Estimates, from a fitted model

For each compound: ML-estimated maximum zone-centre phonon frequency [cm-1]; ML-estimated heat of formation [eV/atom]
Li₅CoHO₄ | 1602 -1.82
Sr0.2La0.8 | 113 0.00
lanthanum yttrium hydride La₀.₂₄Y₀.₇₆H₃ | 1604 -0.62
samarium europium oxide Sm₀.₀₄Eu₁.₉₆O₃ (#206) | 575 -3.47
neodymium lutetium bromide Nd₀.₉₉Lu₀.₀₁Br₃ | 179 -2.27
NaAuC2N2 | 2203 0.10
K0.8Na1.2GaF5 | 623 -3.06
rubidium praseodymium oxide RbPrO₂ | 426 -2.86
scandium iridium oxide Sc₂Ir₅O₁₃ | 775 -1.57
Sr₃Y₆Ni₃GeO₁₇ | 780 -3.04
B₄Bi₂O₉ (#55) | 1438 -2.21
Ag₂W₀.₂₅Te₀.₇₅O₄ | 807 -0.91
titanium tin sulfide Ti₄SnS₃ | 388 -1.27
Sr₂Ti₀.₉₁Al₀.₄₅Ni₀.₅₅O₆ | 778 -2.97
europium oxide EuO₂ | 522 -2.91
CeSiNO₅ | 1365 -2.59